Output of a DFT surrogate for known or invented materials (not simulated directly):

Formula  Symmetry  Case  Method  Formation energy E_f [eV]
dirubidium chromate  Pnma  neutral O vacancy, O-rich limit  ML-r²SCAN+U  3.88
Zr-Pd compound Zr2Pd  I4/mmm  neutral Pd vacancy, Pd-rich limit  ML-r2SCAN meta-GGA  2.19
Ca-Ir compound CaIr3  R3m  neutral Ir vacancy, Ir-rich limit  ML-r2SCAN meta-GGA  0.99
In27P26N  F-43m  neutral N vacancy, N-rich limit  ML-r2SCAN meta-GGA  1.47
Y4As2Te3  C2/m  neutral Te vacancy, Te-rich  ML-r2SCAN meta-GGA  3.43
CdSnS3  P21/m  neutral S vacancy, S-rich  ML-HSE06+D3  1.43
ScPtAl2  Cmcm  neutral Al vacancy, Al-rich  ML-r2SCAN meta-GGA  2.74
strontium magnesium phosphide Sr3MgP  Pm-3m  neutral Sr vacancy, Sr-rich limit  ML-r²SCAN+rVV10  1.13
europium mercury germanide EuHgGe  P6_3mc  neutral Eu vacancy, Eu-rich limit  ML-r2SCAN meta-GGA  2.62
Nb3Pt3O11  Pn-3  neutral O vacancy, O-rich  ML-r2SCAN meta-GGA  3.10
RbSbO2F2  Pnma  neutral Rb vacancy, Rb-rich  ML-r2SCAN meta-GGA  6.20
vacancy-ordered double perovskite caesium zirconium chloride  -  neutral Cl vacancy, Cl-rich limit  ML-r²SCAN+rVV10  4.23
Al8Ga14FeCu7Ge2  P-3m1  neutral Cu vacancy, Cu-rich limit  ML-r2SCAN meta-GGA  0.29
Ba3AsN  P-3c1  neutral Ba vacancy, Ba-rich limit  ML-r2SCAN meta-GGA  2.82
zinc tin telluride ZnSnTe2  Pnma  neutral Te vacancy, Te-rich limit  ML-HSE06+D3  2.38
copper aluminum tin sulfide CuAlSnS4  Imma  neutral S vacancy, S-rich limit  ML-r²SCAN+rVV10  2.24